Within ML-r2SCAN+rVV10 with HSE06 band edges, Te-site Sb in AlCuTe$_{2}$ (Ibam) (in the growth environment that most promotes this defect) (remark: further charges may be stable) is found to have an energy of defect formation with the Fermi level at the gap centre of 0.77 eV.

Ba-site Mg in BaO$_{6}$SbSrTm (I4/m) (in the growth environment that most promotes this defect) was studied in ML-r2SCAN with HSE06 band edges (remark: further charges may be stable), where its energy of defect formation with the Fermi level at the gap centre equals 1.92 eV.

Ba-site Rb in Ba$_{3}$O$_{8}$P$_{2}$ (R-3m) (in the growth environment that most promotes this defect) was studied in ML-r2SCAN with HSE06 band edges (remark: further charges may be stable), where its energy of defect formation with the Fermi level at the gap centre equals -1.44 eV.

Within ML-r2SCAN with HSE06 band edges, S-site N in CuHoS$_{2}$ (Pnma) (in the growth environment that most promotes this defect) (remark: further charges may be stable) is found to have an energy of defect formation with the Fermi level at the gap centre of 1.78 eV.

A Tl vacancy in AgHgS$_{4}$SiTl (I-4) (in the growth environment that most promotes this defect) was studied in ML-r2SCAN with HSE06 band edges (remark: further charges may be stable), where its energy of defect formation with the Fermi level at the gap centre equals 0.08 eV.

An O vacancy in O$_{6}$P$_{2}$Zn (Pbcn) (in the growth environment that most promotes this defect) was studied in ML-r2SCAN with HSE06 band edges (remark: further charges may be stable), where its energy of defect formation with the Fermi level at the gap centre equals 1.46 eV.

Within ML-r2SCAN+rVV10 with HSE06 band edges, Te vacancy in CaYCuTeSe2 (Cmcm) (in the growth that favours it most) (remark: further charges may be stable) is found to have an energy of defect formation with the Fermi level at the gap centre of 2.99 eV.

In-site Ni in AgIn$_{5}$Se$_{8}$ (P-42m) (in the growth environment that most promotes this defect) was studied in ML-r2SCAN+rVV10 with HSE06 band edges (remark: further charges may be stable), where its energy of defect formation with the Fermi level at the gap centre equals 0.88 eV.

Ba-site Ho in B$_{5}$BaO$_{4}$ (Pmn2$_{1}$) (in the growth environment that most promotes this defect) was studied in ML-r2SCAN with HSE06 band edges (remark: further charges may be stable), where its energy of defect formation with the Fermi level at the gap centre equals 2.39 eV.

O-site Cl in cubic HfO$_{8}$W$_{2}$ (in the growth environment that most promotes this defect) was studied in ML-r2SCAN with HSE06 band edges (remark: further charges may be stable), where its energy of defect formation with the Fermi level at the gap centre equals 0.05 eV.

Within an ML model of the study of a defect (r2SCAN+rVV10, against HSE06's band edges), Si on P's site in BPH (P-3m1) (remark: further charges may be stable) is found to have a defect formation energy E$_{f}$ (E$_{F}$ at midgap, most favorable chemical potentials) of 0.71 eV.

Within an ML model of the study of a defect (r2SCAN+rVV10, against HSE06's band edges), S-site Ni in Br$_{16}$H$_{2}$Mg$_{9}$O$_{2}$S$_{24}$W$_{12}$ (P3) (remark: further charges may be stable) is found to have a defect formation energy E$_{f}$ (E$_{F}$ at midgap, most favorable chemical potentials) of 3.13 eV.